## amorphous Ge15Se81S4
ML-r²SCAN results
remark: a learned potential made the glass
static relative permittivity εr: 7.8